Estimated by a model fitted to DFT

cubic Nb(110) covered by orthorhombic CaAg(010) was studied in estimated r²SCAN+rVV10, where its work of separation equals 1.87 J/m². trigonal CaZn2P2(0001) covered by cubic Bi2Ru2O7(111) was studied in estimated r²SCAN+rVV10 (remark: this method failed a lab check: work of separation), where its work of separation equals 1.38 J/m². cubic RbCaF3(110) covered by orthorhombic FeAl6(100) was studied in estimated r²SCAN+rVV10 (remark: this method failed a lab check: work of separation), where its work of separation equals 1 J/m². Within estimated r²SCAN+rVV10, cubic Rb2PtCl6(111) covered by orthorhombic Cu2ZnSiS4(010) is found to have a work of separation of 0.39 J/m². hexagonal La(0001) covered by tetragonal Sn(100) was studied in estimated r²SCAN+rVV10, where its work of separation equals 2.32 J/m². Within estimated r²SCAN+rVV10, tetragonal Cu2S(102) covered by rhombohedral La2GeI2(0001) is found to have a work of separation of 0.26 J/m². Within estimated r²SCAN+rVV10, P4/nmm Ta2Se(001) on Cmcm BaPd(010) is found to have a work of separation of 0.78 J/m². Within estimated r²SCAN+rVV10, Fm-3m Cu(111) on R-3m RbNdO2(0001) (remark: this method failed a lab check: work of separation) is found to have a work of separation of 0.48 J/m². Pm-3m NbO(100) on P63/mmc ZrNi3(10-10) was studied in estimated r²SCAN+rVV10, where its work of separation equals 4.27 J/m². Within estimated r²SCAN+rVV10, orthorhombic TlF3(010) covered by monoclinic MoO2(10-1) (remark: this method failed a lab check: work of separation) is found to have a work of separation of 1.05 J/m². orthorhombic Y4C5(110) covered by orthorhombic Cu3Al(001) was studied in estimated r²SCAN+rVV10, where its work of separation equals 2.08 J/m². Within estimated r²SCAN+rVV10, the Na(110)/Si-terminated RuSi(111) (caesium chloride structure) interface (remark: this method has passed no lab check, and failed one on pairs that react) is found to have a work of separation of 1.64 J/m². cubic NbRh3(100) covered by hexagonal MoP(10-10) was studied in estimated r²SCAN+rVV10, where its work of separation equals 4.36 J/m². R-3m CaCN2(01-12) on Pm-3m CsBr(110) was studied in estimated r²SCAN+rVV10, where its work of separation equals 0.31 J/m². Within estimated r²SCAN+rVV10, Fm-3m LaS(100) on Pm-3m Ca3SnO(100) (remark: this method failed a lab check: work of separation) is found to have a work of separation of 0.82 J/m². I41md NbP(103) on R-3c InBO3(10-14) was studied in estimated r²SCAN+rVV10 (remark: this method failed a lab check: work of separation), where its work of separation equals 0.98 J/m².